Read every value below as a machine-learned estimate of what the stated method would give, not as a calculation or measurement. Some random noise has been added.

With the surrogate HSE06 functional, the total binding energy (neutral cluster relative to all its separate neutral parts, positive if bound) for the Ga4V cluster in diamond-cubic germanium (Fd-3m, no. 227) works out to 1.85 eV.
The surrogate HSE06 prediction for the binding energy Eb (neutral defects, isolated defects minus complex) of F on N's site next to Zr on B's site in h-BN (P63/mmc) is 4.3 eV.
With surrogate HSE06, the E_bind (energy cost of separating the pair) for neutral defects for a pair made of a nitrogen-on-oxygen substitution and interstitial ruthenium in cubic yttrium oxide (Ia-3) is about 4.31 eV.
Note on the Cu (111)/Sc-terminated ScB2 (0001) interface after the addition of a sheet density of 2.6e14 F atoms per cm² (remark: this method has passed no lab check, and failed one on pairs that react): interfacial work of separation (both surfaces relaxed, impurity retained by the one that binds it more strongly) with surrogate r²SCAN+rVV10 is 2.5 J m-2.
The interfacial work of separation (both surfaces relaxed, impurity retained by the one that binds it more strongly) that surrogate r2SCAN assigns to an interface holding 5.2 atoms of B per square nanometre between RuAl (110) and VC (001) (remark: not checked against measurements) is 2.5 J m-2.
When the Rh (001)/bixbyite-type In2O3 (110) junction incorporating 3/4 ML of Cl (remark: this method failed a lab check: a work of adhesion's change between two substrates) is treated with surrogate r²SCAN+rVV10, the relaxed work of separation (cost per unit area of detaching the film, with the impurity on the more favourable face) is 0.4 J m-2.
Applied to an extra N atom between lattice sites at the plane of contact between ZrMo2 and SiGe (100) (remark: an idealized interface), surrogate r2SCAN gives the solute segregation energy (energy with the dopant at its preferred interface site less that with it in the semiconductor) as about -2.6 eV.
Based on surrogate r²SCAN+rVV10, the relaxed work of separation for AgMg (110) in contact with TiSi-terminated Ti5Si3 (10-11) across an interface containing an amount of B equivalent to 2/3 ML (remark: this method has passed no lab check, and failed one on pairs that react) is estimated at about 2.10 J m-2.
Next is a layer of Ru (0001) on a substrate of B-terminated VB2 (0001) with 13.0 O atoms per square nanometre sandwiched between them (remark: this method has passed no lab check, and failed one on pairs that react), where surrogate r²SCAN+rVV10 puts the relaxed separation work at 0.5 J m-2.
Surrogate r²SCAN+rVV10 relaxed work of separation (cost per unit area of detaching the film, with the impurity on the more favourable face) for NiAl (110) bonded to ReB2 (11-20) with C at a dose of 6.7e14 cm^-2 in between (remark: this method has passed no lab check, and failed one on pairs that react): about 3.49 J m-2.
The surrogate HSE06 number for the binding energy of the complex for neutral pair from neutral constituents (positive means attraction) of a defect pair of a magnesium atom occupying an indium lattice site and a niobium atom occupying an indium lattice site in cubic indium oxide is 2.97 eV.
In this work, the Eb for neutral defects (energy released on pairing) for the Ge_Al–B_i complex in theta-alumina at the surrogate HSE06 level is about 1.7 eV.
The surrogate HSE06 prediction for the binding energy (positive if they attract) (between neutral defects) of the Ta–Ti complex (Ta_Zr–Ti_i) in monoclinic ZrO2 is 0.5 eV.
Property: cumulative binding energy; system: the vacancy-centred CIn3V cluster in diamond-cubic germanium (remark: all defects neutral); surrogate HSE06 value: 3.1 eV.
